These calculated values have been blurred a little, so none is exact

approximate HSE06 run on aluminum nitride, Ti–Sc defect pair (Ti_{Al}–Sc_{Al}) finished: E_c − ε(0/−) = 0.52 eV
approximate HSE06 run on boron nitride in F-43m, C–C defect pair (C_{N}–C_{N}) finished: E_c − ε(−/2−) = 3.87 eV